# Machine-learning estimates for real and hypothetical materials

We ran ML-r2SCAN on the (100) surface plane of WRuSi (space group Pnma, no. 62) and found that its tensile surface stress averaged over directions is 0.28 N/m.
When the (100) surface plane of AlSiGe$_2$Pt$_{14}$ (space group P$\bar{4}$m2, no. 115) is calculated with ML-r2SCAN, the tensile surface stress averaged over directions is 2.42 N/m.
When the (010) surface plane of LaNbO$_4$ (lanthanum niobate) (space group P2/c, no. 13) is calculated with ML-r2SCAN, the tensile surface stress averaged over directions is 1.25 N/m.
We ran ML-r2SCAN on the (110) surface of Hf3Mn2 (space group P4/mbm) and found that its tensile surface stress averaged over directions is 0.88 N/m.
When the (10$\bar{1}$2) surface plane of SrCuP (space group P6$_3$/mmc, no. 194) is calculated with ML-r2SCAN, the tensile surface stress averaged over directions is 0.09 N/m.
When the (011) surface of V2O5 (space group Pnma) is calculated with ML-r²SCAN+rVV10, the tensile surface stress averaged over directions is 0.10 N/m.
We ran ML-r²SCAN+rVV10 on the (110) surface of In2TeS2 (space group I41md) and found that its tensile surface stress averaged over directions is -0.09 N/m.
We ran ML-r2SCAN on the (211) surface plane of Sc$_2$Pd (space group I4/mmm, no. 139) and found that its tensile surface stress averaged over directions is 1.02 N/m.
We ran ML-r2SCAN on the (111) surface plane of Mn$_2$Ni (space group Fddd, no. 70) and found that its tensile surface stress averaged over directions is 1.11 N/m.
We ran ML-r2SCAN on the (010) surface plane of Zn$_3$GeF$_8$ (space group Cm, no. 8) and found that its tensile surface stress averaged over directions is 0.19 N/m.
When the (0001) surface of Tl2W(OH)6 (space group R-3, rhombohedral) is calculated with ML-r²SCAN+rVV10, the tensile surface stress averaged over directions is 0.13 N/m.
When the (010) surface of Mn2RuRh (space group Pmmm) is calculated with ML-r2SCAN, the tensile surface stress averaged over directions is 1.67 N/m.
We ran ML-r2SCAN on the (105) surface plane of Sc$_5$SbO$_4$ (space group Immm, no. 71) and found that its tensile surface stress averaged over directions is 1.90 N/m.
When the (110) surface plane of Y$_2$CuPd (space group P4/mmm, no. 123) is calculated with ML-r2SCAN, the tensile surface stress averaged over directions is 1.37 N/m.
When the (100) surface of Ba3OsO7 (space group P4/mbm) is calculated with ML-r2SCAN, the tensile surface stress averaged over directions is 0.34 N/m.
When the (221) surface plane of La$_6$Zn$_2$Pd (space group Pm$\bar{3}$m, no. 221) is calculated with ML-r2SCAN, the tensile surface stress averaged over directions is 0.67 N/m.
When the (100) surface of Ra3SiO5 (space group I4/mcm) is calculated with ML-r2SCAN, the tensile surface stress averaged over directions is 0.63 N/m.
When the (11-2) surface of Si5Ir2 (space group C2/m) is calculated with ML-r2SCAN, the tensile surface stress averaged over directions is 0.74 N/m.
When the (100) surface plane of Mn$_3$Nb$_3$Mo$_2$O$_{14}$ (space group I$\bar{4}$, no. 82) is calculated with ML-r2SCAN, the tensile surface stress averaged over directions is -0.25 N/m.
When the (0001) surface plane of Ca$_2$Ni$_2$Ge (space group R$\bar{3}$m, no. 166) is calculated with ML-r²SCAN+rVV10, the tensile surface stress averaged over directions is 0.21 N/m.
When the (11-2) surface of MgTi4O8 (space group P1) is calculated with ML-r²SCAN+U, the tensile surface stress averaged over directions is 0.94 N/m.
We ran ML-r2SCAN on the (101) surface plane of LaSc$_3$ (space group I4/mcm, no. 140) and found that its tensile surface stress averaged over directions is 0.72 N/m.
We ran ML-r2SCAN on the (010) surface plane of W$_2$Sn (space group Pnnm, no. 58) and found that its tensile surface stress averaged over directions is 2.17 N/m.
When the (101) surface plane of SSn$_2$ (space group I4$_1$/acd, no. 142) is calculated with ML-r2SCAN, the tensile surface stress averaged over directions is 0.34 N/m.